Estimated by a model fitted to DFT

ML-estimated r2SCAN+rVV10 gives the fcc Co(111)/NbAs(001) interface an ideal work of separation of 4.42 J/m².